{"compound": "V3MoGa2C2", "space_group": "P3m1, trigonal", "method": "ML-DFT-r2SCAN", "single-crystal elastic constant C13 [GPa]": 136}